# Machine-learning estimates for materials that may not exist

## Rh in Ni at 650 K
ML-DFT-r2SCAN results
Gibbs energy of GB segregation: -0.25 eV

## rhodium in titanium at 900 K
ML-DFT-r2SCAN results
Gibbs energy of GB segregation: -0.51 eV